Task: estimate the ML-r2SCAN meta-GGA result for Pt3FeZr2Si4 [P-4m2].
Answer: ħω_p (intraband, unscreened) 2.3 eV

Q: What does ML-HSE06, on the structure from r2SCAN+U, of the electrons alone, at long wavelengths give for Mo2V4BaO14 [P1]?
A: The refraction index is 2.2.

Task: estimate the ML-r2SCAN meta-GGA result for Ga2IrSc2 [P4/mbm].
Answer: compressional wave velocity 5.1 km s⁻¹

Task: estimate the ML-r2SCAN meta-GGA result for SrSiAs2O8 [C2/m].
Answer: slope of Eg versus pressure 41 meV/GPa

Task: estimate the ML-r2SCAN+rVV10 result for platinum(111) deposited on silica(100) (rutile structure) (remark: this method failed a lab check).
Answer: wetting angle 144 deg

Q: What does ML-r2SCAN + SOC give for Na2Si2Se5 [C2/c]?
A: The valence-band spin splitting is 0.0 meV.

Task: estimate the ML-r2SCAN+rVV10 result for the (001) surface of MgCd3Se4 [I-42m].
Answer: isotropic surface stress f (tensile positive) 0.0 N/m

Task: estimate the ML-r2SCAN meta-GGA result for B6CuZn [I4/mmm].
Answer: 700–1350 nm absorption cross section per volume of a sphere in water in the small-particle limit 9 μm²/μm³

Q: What does ML-HSE06 hybrid DFT give for BiCs [P21/c]?
A: The bandgap calculated with spin–orbit coupling (SOC) is 0.6 eV.

Task: estimate the ML-r2SCAN+U result for the (110) VCrO4 surface [C2/m] (from the bulk band edges).
Answer: electron affinity 4.3 eV

Task: estimate the ML-r2SCAN+rVV10 shifted to the HSE06 gap result for GaRb3Se3 [C2/m].
Answer: direct absorption coefficient at 589 nm 0 per μm

Q: What does ML-r2SCAN meta-GGA give for Ti5CrOs2 [P3121]?
A: The elastic modulus is 184 GPa.

Task: estimate the ML-r2SCAN meta-GGA result for GaPd2YSi [P4/nmm].
Answer: shear sound velocity 2.3 km s⁻¹

Q: What does ML-r2SCAN+U give for Ni6Mo2As2O17 [R32]?
A: The compressional wave velocity is 6.1 km s⁻¹.

Q: What does ML-r2SCAN+rVV10 give for Gd3YO4Br4 [Amm2]?
A: The DOS effective mass md* of the conduction band is 10 mₑ.

Q: What does ML-r2SCAN meta-GGA give for RhNiSb6 [C2/m]?
A: The elastic modulus is 121 GPa.

Q: What does ML-r2SCAN meta-GGA give for YRhZn3 [C2/m]?
A: The absorptive part of the interband relative permittivity at 0.5 eV is 78.

Q: What does ML-r2SCAN+rVV10 shifted to the HSE06 gap give for Cs3K2Sc3MnBi5Pd3 [R-3m]?
A: The direct absorption coefficient at 589 nm is 28 per μm.

Task: estimate the ML-r2SCAN meta-GGA result for TiLa2P2S6 [R-3m].
Answer: DOS effective mass md* of the conduction band 3 mₑ

Q: What does ML-r2SCAN meta-GGA give for Zn3Pd2Y [P6/mmm]?
A: The hydrostatic bulk modulus is 118 GPa.

Q: What does ML-r2SCAN meta-GGA give for PdY4Ge [C2/c]?
A: The reflectance at a wavelength of 450 nm is 43 %.

Task: estimate the ML-r2SCAN meta-GGA result for TiSc2B2 [P4/mbm].
Answer: elastic stiffness C12 56 GPa

Task: estimate the ML-r2SCAN meta-GGA result for Zn2SiS4 [I-4m2].
Answer: highest piezoelectric harvester figure of merit 0.4 GPa

Task: estimate the ML-r2SCAN+rVV10 result for LiTl2CuTe2S2 [Pm] (at 300 K).
Answer: lattice thermal conductivity κL 1.2 W/(m K)